Q: What does ML-r2SCAN+U give for CaCdGaO6 (space group P1)?
A: The effective mass (holes) is 7.8 mₑ.

Task: estimate the ML-r2SCAN result for La3CoC4 (space group P-1).
Answer: plasma frequency 1.66 eV